Machine-learning estimates for real and hypothetical materials (not simulated directly).

Task: estimate the ML-r2SCAN+rVV10 result for Li$_3$Al$_{12}$AgTe$_{20}$ in P2$_1$/m, monoclinic.
Answer: predicted band-gap energy 1.3 eV